Estimates, from a fitted model

For each compound: ML-estimated volume per atom [Å³/atom]; ML-estimated modulus of compression [GPa]
K2Hg2Te3Se12, 29.3 20.2
YSeBr (Pnnm), 30.7 26.2
FeSF, 14.69 66
KHMn2Si4O12, 11.76 76
V2Co2AgHO8, 11.51 94
K3Ti2, 45.0 9.8
Dy2Te3WO12, 13.94 78
RbCaCO3Cl, 17.61 45.0
Ba2EuO6Ru, 14.91 124
CsDyRe3O8, 13.23 146
SrIrB2O6, 11.33 114
SrH5S2O8, 11.00 31.3
InPSe2O8, 13.78 36.0
Nd2Zn3FeSb4Te13, 29.5 37.5
GaAgSn (P-6m2), 20.7 65
MnBi6S8I4, 27.5 28.7
K2Y2B2O7, 13.96 76
Cs2Ni1.48Cu0.52O3 (Pnma), 21.2 35.7
Al4SmFe3O, 14.36 125
Ba2MnClO6 (Fm-3m), 15.30 61
DyNbS4, 21.3 80
Ba2MnGdO6, 14.74 123
W0.97Mo0.03O3, 13.82 110
Eu2SiBr2O3, 20.4 48.5
NdH3S3, 16.23 33.5
Ce2Ca5Sn, 37.6 25.4
RbH5I6C6N2, 22.2 9.1
MoPdH2, 8.55 195
LuFeSi, 16.69 117
MgScRu2Sb2, 18.68 117
ZnCd(SHfN)4, 16.56 135
PbS0.97W0.03O4, 13.58 55